Calculated results with some random noise added

HfSiO4 (I41/amd), nearest-neighbour configuration of Y substituting for Hf and Si substituting for Hf; approximate HSE06; ε(-2/-3) measured down from the conduction band edge: 1.14 eV
wurtzite AlN (P63mc), Al monovacancy paired with Mg occupying one Al site at nearest-neighbour distance; approximate HSE06 (remark: Mg_Al–v_Al(-4) may not be converged; Mg_Al–v_Al can rearrange into a lower defect); charge transition level (-3/-4) below the conduction band minimum: 1.94 eV